## Tb4Si3S12 in P-31m, no. 162
ML-DFT-HSE06 results
remark: 4f levels left out
estimated SOC-corrected minimum direct gap: 3.14 eV

## YCdAsO in P4/nmm
ML-r²SCAN shifted to the HSE06 gap results
static electronic birefringence: 0.129

## CuInTiS4 in I-4
ML-DFT-r2SCAN results
VB1–VB2 splitting: 0.001 eV

## Sr5MgZn6 in Immm
ML-DFT-r2SCAN results
44 component of the elastic stiffness tensor in Voigt notation: 18.5 GPa

## Sc3InSe6 in R-3m
ML-r²SCAN+rVV10 results
Young modulus: 67 GPa

## intermetallic LaIn2 in I4/mcm, no. 140
ML-DFT-r2SCAN results
reflectivity at 550 nm: 58.5 %

## lanthanum zirconium titanium oxide (La2ZrTi3O11) in P2_1/c, no. 14, (001) facet, from the bulk band edges
ML-DFT-HSE06 results
E_vac − E_CBM: 2.65 eV

## tin nickel fluoride (SnNiF6) in R-3, no. 148
ML-r²SCAN+U shifted to the HSE06 gap results
n (E ∥ c, λ = 589 nm): 1.53

## Y27AsN26 in Fm-3m
ML-DFT-r2SCAN results
volume per atom: 15.3 Å³ per atom

## cesium yttrium copper bromide (CsYCuBr6) in P1, no. 1
ML-r²SCAN+rVV10 results
formation energy E_f calculated with spin–orbit coupling (SOC): -1.54 eV per atom

## MgZnTeSe in R3m, no. 160
ML-r²SCAN+rVV10 shifted to the HSE06 gap results
refractive index at 589 nm: 2.58

## intermetallic PtAu3Ga2 in P4/mmm, no. 123
ML-DFT-r2SCAN results
perceptual lightness L*: 84.3

## calcium rhodium gallium germanide (Ca2RhGa3Ge4) in P-4m2, no. 115
ML-DFT-r2SCAN results
imaginary dielectric function ε2 (interband only) at 1 eV: 29.0

## Ag3Mg2SbO6 in P-6m2, no. 187
ML-DFT-r2SCAN results
electron effective mass along [001]: 0.33 m_0

## thulium manganese oxide (TmMnO3) in Pnnn, no. 48, calculated at 300 K
ML-r²SCAN+U results
anharmonic linewidth/frequency (heat-capacity-weighted, %): 2.22

## Al2Ti3Si2O13 in P312, no. 149
ML-r²SCAN shifted to the HSE06 gap with spin–orbit coupling results
refractive index at 589 nm: 2.02